Machine-learning estimates, not calculations

| Formula | Space group | System | Functional | Result |
|---|---|---|---|---|
| monoclinic HfO2 | - | F_i-Li_i pair | ML-HSE06 | binding energy (positive if they attract) (between neutral defects) 4.83 eV |
| quartz (SiO2) | P3221 | complex of Ga in place of one Si atom and a H interstitial | ML-predicted HSE06 | binding energy (positive if they attract) (Ga_Si(-1) + H_i(-1) → Ga_Si–H_i(-2)) -0.81 eV |
| wurtzite GaN | P63mc | nearest-neighbor pair of an extra, interstitial Fe atom and Sn on the Ga site | ML-estimated HSE06 | binding energy evaluated at the valence band's top -1.33 eV |
| 4H-SiC | - | complex of the Zn_C substitutional defect and substitutional Hf on the Si site at nearest-neighbour separation | estimated HSE06 | binding energy (positive if they attract) (Hf_Si(0) + Zn_C(-2) → Hf_Si–Zn_C(-2)) 0.09 eV |
| diamond cubic Si | Fd-3m | Cr interstitial directly beside the N_Si substitutional defect | ML-predicted HSE06 | stabilization energy of the pair in N_Si(0) + Cr_i(+1) → N_Si–Cr_i(+1) 1.19 eV |
| BN | F-43m | complex of a single N vacancy and one Ga atom in place of a host B atom at nearest-neighbour separation | ML-predicted HSE06 | binding energy (positive if they attract) (Fermi level at the conduction band's bottom) 4.05 eV |